melt-quenched amorphous Ge-As-Se (32 at.% As and 26 at.% Se, balance Ge); ML-r2SCAN+rVV10 (remark: a learned potential made the glass); ΔE$_{form}$: 0.01 eV per atom
Fe$_3$Si/Si(001) interface, with segregated Li; ML-r2SCAN; interface energy per unit area: 1.86 J m⁻²
Mg1 O6 Pt1 Sr3 [I$\bar{4}$]; ML-r2SCAN (remark: without LO-TO splitting); top zone-centre optical mode: 631 1/cm
Au2 Mg3 [I4/mmm]; ML-r2SCAN; formation enthalpy: -0.51 eV per atom
KSc6Zr2N9 [P63/mmc], (0001) surface; ML-r2SCAN; surface energy: 0.91 J m⁻²
Be1 Te1 [P6$_3$mc], substitutional aluminum impurity at the tellurium site; ML-DD-RSH-CAM (remark: further charges may be stable); charge-state transition level (0/−) referenced to the VBM: 1.27 eV
Ge1 In1 Pt6 [P$\bar{6}$m2]; ML-r2SCAN+rVV10; formation enthalpy: -0.31 eV per atom
ZrTiC2 [P63mc], Ti and Zr on each other's sites, charge: 0; ML-r2SCAN; antisite pair formation energy (nearby sites): -0.03 eV
Cu9 Ge2 K3 S8 [R3m]; ML-r2SCAN+rVV10; hole effective mass: 1.49 m_e
Be3B2O3N2 [R3m], (11-20) surface; ML-r2SCAN; IP: 5.83 eV
Bi8 La7 Te24 Y1 [Pnma], neutral vacancy on the tellurium sublattice, Te-rich limit; ML-r2SCAN+rVV10; defect formation enthalpy ΔH$_f$: 1.62 eV
(Ba,Bi)O$_x$-inserted amorphous SiO$_2$/HfO$_2$ (inserted cations: 50% Ba, 50% Bi); ML-r2SCAN (remark: a learned potential made the glass; this method failed a lab check; the HfO2 is largely crystalline); V$_t$ shift: -1.160 V
amorphous Sn52Al23In17Mg8 oxide; ML-r2SCAN+rVV10 (remark: a learned potential made the glass); mass per unit volume: 5.85 g/cc
Ca2FeGaO5 [Ima2], neutral O vacancy, O-rich; ML-r2SCAN; defect formation enthalpy ΔH$_f$: 4.12 eV
HfSiO$_4$ with a SbRu metal gate, with 7 O/nm² at the interface; ML-r2SCAN (remark: a learned potential made the glass; this method failed a lab check); Φ$_m$,eff: 5.42 eV
Ag1 In1 Se4 Sn1 (100) surface [I$\bar{4}$]; ML-r2SCAN+rVV10; IP: 6.00 eV
C$_9$H$_{10}$ClFO$_2$S [P$\bar{1}$]; ML-HSE06; estimated band gap E$_g$: 4.86 eV
HfTiFeCo [F-43m], Co and Fe on each other's sites, charge: 0; ML-r2SCAN; antisite pair formation energy (nearby sites): -0.05 eV
YScO$_3$/SrSnO$_3$ interface, strained to BaTiO$_3$ (001); an ML model of a dielectric-dependent hybrid with spin–orbit coupling (remark: this method failed a lab check); VBO (YScO$_3$ − SrSnO$_3$): 0.82 eV
AcBr$_3$(11$\bar{2}$0) [P6$_3$/m]/Al$_2$O$_3$(01$\bar{1}$2) [R$\bar{3}$c] junction; ML-r2SCAN+rVV10 with HSE06 band edges; VBO (AcBr$_3$ − Al$_2$O$_3$): 0.55 eV
LiTl(110) [Pm$\bar{3}$m] contact on C(111) [Fd$\bar{3}$m], lattice match 4; ML-r2SCAN+rVV10 with HSE06 band edges (remark: this method failed a lab check); barrier height Φ$_{Bn}$: 4.24 eV
bilayer CoI$_3$; ML-r2SCAN+rVV10 (remark: this method failed a lab check); work of adhesion (W$_{ad}$): 0.242 J m⁻²
melt-quenched amorphous Ge-Se-As-S (32 at.% Se, 29 at.% As and 7 at.% S, balance Ge); ML-r2SCAN+rVV10 (remark: a learned potential made the glass); Young's modulus (Y): 28.2 GPa
Ge1 Hf8 Si3 [I4/mcm]; ML-r2SCAN (remark: without LO-TO splitting); top zone-centre optical mode: 362 1/cm